{"formula": "YCu2InCo", "sg": "P4/nmm", "xc": "ML-r2SCAN", "resistivity times mean free path along worst axis [×10⁻¹⁶ Ω m²]": 21.7}
{"formula": "Mg3Ni4In2", "sg": "P-3m1", "xc": "ML-r2SCAN", "resistivity times mean free path along worst axis [×10⁻¹⁶ Ω m²]": 12.3}
{"formula": "LuNbAs", "sg": "I4/mmm", "xc": "ML-r2SCAN", "resistivity times mean free path along worst axis [×10⁻¹⁶ Ω m²]": 33.3}
{"formula": "Hf2Ru5TeB2", "sg": "P4/mbm", "xc": "ML-r2SCAN", "resistivity times mean free path along worst axis [×10⁻¹⁶ Ω m²]": 45.0}
{"formula": "Ni3ZnAl5", "sg": "C2/c", "xc": "ML-r2SCAN", "resistivity times mean free path along worst axis [×10⁻¹⁶ Ω m²]": 13.4}
{"formula": "Sr2Au3Zn6", "sg": "P-62m", "xc": "ML-r2SCAN", "resistivity times mean free path along worst axis [×10⁻¹⁶ Ω m²]": 20.0}
{"formula": "Y2Al10Cu3Ni4Ag", "sg": "P4mm", "xc": "ML-r2SCAN", "resistivity times mean free path along worst axis [×10⁻¹⁶ Ω m²]": 30.3}
{"formula": "BCu4Mg5", "sg": "P4/mmm", "xc": "ML-r2SCAN", "resistivity times mean free path along worst axis [×10⁻¹⁶ Ω m²]": 14.9}
{"formula": "Y3Ni2Al9", "sg": "Immm", "xc": "ML-r2SCAN", "resistivity times mean free path along worst axis [×10⁻¹⁶ Ω m²]": 31.8}
{"formula": "MnFe5Co6", "sg": "Immm", "xc": "ML-r2SCAN", "resistivity times mean free path along worst axis [×10⁻¹⁶ Ω m²]": 16.4}
{"formula": "SrGe3", "sg": "I4/mmm", "xc": "ML-r2SCAN", "resistivity times mean free path along worst axis [×10⁻¹⁶ Ω m²]": 43.2}
{"formula": "Ir3Pd2Si4", "sg": "C2/m", "xc": "ML-r2SCAN", "resistivity times mean free path along worst axis [×10⁻¹⁶ Ω m²]": 40.6}
{"formula": "TiZnCu4", "sg": "C2/m", "xc": "ML-r2SCAN", "resistivity times mean free path along worst axis [×10⁻¹⁶ Ω m²]": 20.5}
{"formula": "Ce2CrN3", "sg": "Immm", "xc": "ML-r2SCAN", "resistivity times mean free path along worst axis [×10⁻¹⁶ Ω m²]": 160}
{"formula": "MgZr3Rh2", "sg": "P4mm", "xc": "ML-r2SCAN", "resistivity times mean free path along worst axis [×10⁻¹⁶ Ω m²]": 36.4}
{"formula": "Ca2ZnGe2", "sg": "C2/m", "xc": "ML-r2SCAN", "resistivity times mean free path along worst axis [×10⁻¹⁶ Ω m²]": 172}